# Properties predicted by machine learning for materials that may not exist

Bi₀.₅Y₀.₅ScO₃/Pb₀.₅Ca₀.₅TiO₃, (001) orientation, at the in-plane lattice constant of Sr₀.₅Pb₀.₅HfO₃
functional: an ML model of a dielectric-dependent hybrid + spin-orbit coupling
remark: this method failed a lab check
conduction band lineup (second layer measured from the first layer): -1.5 eV